According to ML-r²SCAN+rVV10, amorphous Nb49Bi47Co4 oxide (remark: a learned potential made the glass) has a formation energy per atom of -2.25 eV/atom.

At the ML-r²SCAN with HSE06's shift level, Ag39Te61 glass (remark: a learned potential made the glass; this method failed a lab check) shows a predicted Tauc gap of 0.56 eV.

According to ML-DFT (r2SCAN), AlNi3In3P4 (P-6m2) has a bulk modulus K of 101 GPa.

At the ML-DFT (r2SCAN) level, magnesium tantalate (Pmmm) shows a m_h* of 2.00 m_e.

At the ML model of a dielectric-dependent hybrid + SOC level, the Sr0.5Ca0.5Hf0.5Sn0.5O3–bismuth scandate heterointerface, pseudomorphic on BiScO3(001) (remark: this method failed a lab check) shows a conduction band offset (second layer relative to the first layer) of -1.74 eV.

At the ML-PBE0 level, Sr7PdF16 (R-3m) shows a predicted band-gap energy of 5.01 eV.

According to ML-r²SCAN+rVV10, Cd2Al2Te2Se3 (P-3m1) (at 300 K) has a lattice thermal conductivity κ_l in the absence of isotopic disorder of 1.63 W/m·K.

According to ML-DFT (r2SCAN), K3TlTe2 (P3m1) has a predicted band-gap energy of 1.94 eV.

According to an ML model of the study of a defect (r²SCAN+rVV10, against HSE06's band edges), Li on Zn's site in HgZn2Te3 (Cc) (remark: further charges may be stable) has a ΔE_f of the defect at midgap under optimal growth conditions for its formation of 0.01 eV.

According to ML-HSE06 + SOC, the gallium arsenide–In0.375Al0.0625Ga0.5625P heterointerface, pseudomorphic on GaP(110) (remark: this method failed a lab check) has a conduction band offset (second layer relative to the first layer) of -0.01 eV.

According to ML-r²SCAN on a learned potential's paths, oxygen vacancy migration in BiAlO3 (Pna21) (ion charge: -2, path: the easiest) has an activation barrier for hopping of 0.53 eV.

At the ML-r²SCAN+rVV10 with HSE06 band edges level, F-43m YNiSb(100) on P4/nmm NdSF(001) (remark: 4f levels left out) shows a valence band offset (film relative to the substrate) of 2.33 eV.

At the ML-hybrid DFT (HSE06) level, a F_O center in C6H2CaO4S (Pbcm) (remark: further charges may be stable) shows an ε(1+/0) − E_v of 2.06 eV.

According to ML-r²SCAN+rVV10, Fr2LiAuCl4 (Fddd) has an effective mass of electrons of 0.52 m_e.

At the ML-r²SCAN+rVV10 level, Ge26Sb42S32 glass (remark: a learned potential made the glass) shows a Young's modulus of 32.8 GPa.

According to ML-DFT (PBEsol), the (001) LaTiGe surface (I4/mmm) has a γ_surf of 0.55 J m-2.

According to ML-DFT (r2SCAN), the (01-1) surface of NiPdF4 (P-1) (from the bulk band edges) has an E_vac − E_VBM of 6.92 eV.

At the ML-RPBE level, the (001) VCr14Ge surface (Cmmm) shows a ΔE_C (RPBE) of 0.99 eV.

At the ML-DFT (r2SCAN) level, Na11HgAl6F36 (P3) shows a formation energy per atom of -3.10 eV/atom.

According to ML-DFT (r2SCAN), a-ZrO2 with an Al3Tc metal gate (remark: a learned potential made the glass; this method failed a lab check) has an effective work function of 3.66 eV.

According to ML-r²SCAN+rVV10, the (112) Fe12Ni8Au5 surface (I4cm) has a work function φ of 4.52 eV.

At the ML-r²SCAN with HSE06 band edges level, the silicon (100)–TiAl2 interface, with interfacial Te (remark: this method failed a lab check) shows a Schottky barrier to the conduction band of 0.24 eV.

At the ML-r²SCAN+rVV10 with HSE06 band edges level, rhombohedral bismuth telluride (0001) on orthorhombic germanium selenide (100) shows a valence band offset (film relative to the substrate) of -0.47 eV.

According to ML-DFT (r2SCAN), a-HfO2 with a SrV metal gate, with 2 O/nm² at the interface (remark: a learned potential made the glass; this method failed a lab check) has an effective work function of 3.28 eV.

At the ML-hybrid DFT (HSE06) level, the (31-1) Rb3AsTe3 surface (C2/c) (from the bulk band edges) shows an E_vac − E_VBM of 4.31 eV.

At the ML-hybrid DFT (HSE06) level, Cs16Ru8O21 (P1) shows a predicted band-gap energy of 1.77 eV.

According to ML-r²SCAN+rVV10, an orthorhombic barium carbonate (001)/trigonal BaMg2Bi2 (0001) junction (remark: this method failed a lab check) has a work of separation per unit area of 0.72 J m-2.

According to ML-r²SCAN+rVV10 on a learned potential's paths, interstitial sulfur (S_i) diffusion in Tl2Re3S6 (C2/c) (path: the easiest) has an activation barrier for hopping of 0.52 eV.

According to ML-DFT (r2SCAN), the (111) surface of ZnZrF6 (Fm-3m) (from the bulk band edges) has an E_vac − E_VBM of 10.28 eV.

According to ML-r²SCAN+rVV10 with HSE06 band edges, hexagonal aluminum nitride (10-10) on cubic strontium titanate (100) has a valence band offset (film relative to the substrate) of 0.89 eV.

At the ML-DFT (r2SCAN) level, SrMg9Ag3 (C2/m) shows an ω_p of 4.97 eV.

At the ML-DFT (r2SCAN) level, Ru on SiGe(001) shows an areal energy density of the interface of 0.20 J m-2.